A fitted model's guesses for known or invented materials.

ML-DFT-r2SCAN run on Na2BeGeSe4 in I-4 finished: κ_min = 0.460 W/m·K
ML-r2SCAN+U run on AgBiCo2F8 in Cmmm finished: second-order elastic constant C12 = 39 GPa
ML-DFT-r2SCAN run on LaNiPd2Zn in Imm2 finished: width of the hyperbolic frequency range = 0.000 eV
ML-DFT-r2SCAN run on BaAgGe2 in R3m (remark: probably metallic, and in good metals electrons carry most of the heat) finished: κ_min = 0.465 W/m·K